{"compound": "Ge(111)/ZrNi interface", "method": "ML-r2SCAN with HSE06 band edges", "remark": "this method failed a lab check", "electron barrier [eV]": 0.44}